Provenance: each value below was estimated by a machine-learned model emulating the named method, and none was calculated or measured. Some random noise has been added.

Checked the ML-r²SCAN best-site segregation energy for Zn substituting for Si at the interface of Si(110) with an overlayer of Ta (remark: an idealized interface) and got about -1.8 eV.
The entry for the Sn (white tin)/SiGe(110) heterointerface hosting the B-on-Si substitution (remark: an idealized interface) records the ML-r²SCAN segregation energy (final minus initial energy as the dopant leaves the semiconductor interior for the best interface site) as about -0.3 eV.
In the ML-HSE description of a complex of a vanadium dopant on a Ga site and the Ta interstitial in ZnGaInO4 (No. 10, an ordered alloy), the complex binding energy for neutral pair from neutral constituents (> 0 is attractive) is about 0.6 eV.
The ML-HSE data give the complex binding energy (positive means attraction) for neutral defects for the (Al_{Si} + v_{O}) complex in ZrSiO4 (I41/amd, #141) as 3.60 eV.
